These notes report only estimates from a machine-learned model of what the named methods would give, not calculations or measurements. Some random noise has been added.

Applied to the W(110)/rock salt-type HfN(110) interface after the addition of S at 12.7 atoms per nm² (remark: not checked against measurements), ML-r2SCAN gives the work of separation after relaxation as 2.12 J/m².
Using ML-r2SCAN, we find that the work of separation (relaxed separated slabs minus the joined interface, per unit area, with the impurity on its preferred side) for an interface holding 9.7e14 atoms/cm² of S between Pb(111) and Ti-ended Ti2AlC(0001) (211 MAX structure) (remark: not checked against measurements) is about 0.53 J/m².
The ML-r2SCAN number for the impurity-modified work of separation of the Ag(001)/delafossite-type PtCoO2(01-12) junction incorporating 8.1 atoms/nm² of O (remark: not checked against measurements) is 1.4 J/m².
With ML-r2SCAN+rVV10, the relaxed work of separation (impurity left on the energetically preferred surface) for the interface between Cu(111) and rutile-type TiO2(110) containing an amount of S equivalent to 1/4 ML (remark: this method failed a lab check: a work of adhesion's change between two substrates) is 0.62 J/m2.
Next is the TiAl(101)/Hf-ended orthorhombic perovskite-type SrHfO3(101) interface with 9.0 atoms of Cl per square nanometre (remark: this method failed a lab check: a work of adhesion's change between two substrates), where ML-r2SCAN+rVV10 puts the interfacial work of separation (both surfaces relaxed, impurity retained by the one that binds it more strongly) at 0.56 J/m2.
ML-r2SCAN | an overlayer of Bi(0001) on LaB6(111) (calcium hexaboride structure) with an amount of Cl equivalent to 1.71 ML at the buried interface (remark: not checked against measurements) | work of separation (relaxed separated slabs minus the joined interface, per unit area, with the impurity on its preferred side) | 0.2 J/m2
